SrNi2Sn (space group R-3m) by ML-DFT-r2SCAN → states at the Fermi level 0.597 per eV per atom
intermetallic Ca4Ga4Ni3Rh (space group #5) by ML-DFT-r2SCAN → states at the Fermi level 0.529 per eV per atom
B2IrO6Sr (space group #15) by ML-DFT-r2SCAN → states at the Fermi level 0.183 per eV per atom
gallium palladium silicide GaPdSi (space group #189) by ML-DFT-r2SCAN → states at the Fermi level 0.253 per eV per atom
intermetallic Zr2Zn2Al (space group #127) by ML-DFT-r2SCAN → states at the Fermi level 0.521 per eV per atom
intermetallic Y6Au5Ru (space group #65) by ML-DFT-r2SCAN → states at the Fermi level 0.573 per eV per atom
intermetallic Ca3Zr9Cu10Rh2 (space group #166) by ML-DFT-r2SCAN → states at the Fermi level 0.72 per eV per atom
lithium cobalt silicide Li2Co3Si2 (space group #55) by ML-DFT-r2SCAN → states at the Fermi level 0.439 per eV per atom